According to ML-r²SCAN, Tb2SbB6 (Pbam) has a largest principal plasma frequency of 4.05 eV.